Neural-network predictions for possibly hypothetical materials (not simulated directly).

Sn2PdSc3 in Immm was studied in ML-r2SCAN, where its phonon-limited resistivity at 300 K equals 58 μΩ cm. MgRh in Pm-3m was studied in ML-r2SCAN, where its phonon-limited resistivity at 300 K equals 4.25 μΩ cm.